Output of a DFT surrogate:

With ML-r2SCAN, we obtain for the Ni3Zr–amorphous HfO2 interface, with 4.5 interfacial O atoms per nm² (remark: a learned potential made the glass) a work per unit area to separate the interface without relaxation of 3.7 J/m².
Calculations on CdLu on amorphous ZrO2 with ML-r2SCAN (remark: a learned potential made the glass) yield a work per unit area to separate the interface without relaxation of 3.6 J/m².
Calculations on AlTa on amorphous HfO2 with ML-r2SCAN (remark: a learned potential made the glass) yield a work per unit area to separate the interface without relaxation of 2.2 J/m².
Calculations on the crystalline TaC–amorphous Al2O3 interface, with 7 interfacial O atoms per nm² with ML-r2SCAN (remark: a learned potential made the glass) yield a work per unit area to separate the interface without relaxation of 1.8 J/m².
With ML-r2SCAN, we obtain for the Ta3La–amorphous ZrO2 interface, with 7 interfacial O atoms per nm² (remark: a learned potential made the glass) a work per unit area to separate the interface without relaxation of 3.0 J/m².
Calculations on the Sn–amorphous HfSiO4 interface with ML-r2SCAN (remark: a learned potential made the glass) yield a work per unit area to separate the interface without relaxation of 0.3 J/m².
Calculations on the YSc–amorphous HfO2 interface with ML-r2SCAN (remark: a learned potential made the glass) yield a work per unit area to separate the interface without relaxation of 4.1 J/m².
Calculations on Ir3Ta on amorphous SiO2 with ML-r2SCAN (remark: a learned potential made the glass) yield a work per unit area to separate the interface without relaxation of 1.0 J/m².
Calculations on the crystalline Al3Co–amorphous ZrO2 interface with ML-r2SCAN (remark: a learned potential made the glass) yield a work per unit area to separate the interface without relaxation of 2.1 J/m².
With ML-r2SCAN, we obtain for the BiMo–amorphous Al2O3 interface (remark: a learned potential made the glass) a work per unit area to separate the interface without relaxation of 0.2 J/m².
Calculations on largely disordered Ni3Al on amorphous HfSiO4 with ML-r2SCAN (remark: a learned potential made the glass) yield a work per unit area to separate the interface without relaxation of 1.3 J/m².
With ML-r2SCAN, we obtain for the Sn3Au–amorphous SiO2 interface (remark: a learned potential made the glass) a work per unit area to separate the interface without relaxation of 0.1 J/m².
Calculations on the PtSi3–amorphous ZrO2 interface with ML-r2SCAN (remark: a learned potential made the glass) yield a work per unit area to separate the interface without relaxation of 2.3 J/m².
Calculations on the largely disordered Lu–amorphous ZrO2 interface with ML-r2SCAN (remark: a learned potential made the glass) yield a work per unit area to separate the interface without relaxation of 5.5 J/m².
Calculations on Mo3Sn on amorphous HfO2 with ML-r2SCAN (remark: a learned potential made the glass) yield a work per unit area to separate the interface without relaxation of 1.0 J/m².
With ML-r2SCAN, we obtain for the crystalline Ir3Tc–amorphous ZrO2 interface, with 4.5 interfacial O atoms per nm² (remark: a learned potential made the glass) a work per unit area to separate the interface without relaxation of 2.1 J/m².
With ML-r2SCAN, we obtain for the crystalline Ta3MoC4–amorphous Al2O3 interface, with 7 interfacial O atoms per nm² (remark: a learned potential made the glass) a work per unit area to separate the interface without relaxation of 1.7 J/m².
With ML-r2SCAN, we obtain for the Os3Sc–amorphous Al2O3 interface (remark: a learned potential made the glass) a work per unit area to separate the interface without relaxation of 2.9 J/m².
With ML-r2SCAN, we obtain for the AuW–amorphous Al2O3 interface (remark: a learned potential made the glass) a work per unit area to separate the interface without relaxation of 0.8 J/m².
Calculations on the HfPb–amorphous Al2O3 interface, with 7 interfacial O atoms per nm² with ML-r2SCAN (remark: a learned potential made the glass) yield a work per unit area to separate the interface without relaxation of 2.7 J/m².
With ML-r2SCAN, we obtain for the Bi3Zr–amorphous HfO2 interface (remark: a learned potential made the glass) a work per unit area to separate the interface without relaxation of 0.9 J/m².
Calculations on crystalline Mo3AlC4 on amorphous ZrO2 with ML-r2SCAN (remark: a learned potential made the glass) yield a work per unit area to separate the interface without relaxation of 2.3 J/m².
Calculations on the SiGa–amorphous ZrO2 interface, with 4.5 interfacial O atoms per nm² with ML-r2SCAN (remark: a learned potential made the glass) yield a work per unit area to separate the interface without relaxation of 2.9 J/m².
Calculations on GaTi on amorphous HfO2 with ML-r2SCAN (remark: a learned potential made the glass) yield a work per unit area to separate the interface without relaxation of 2.3 J/m².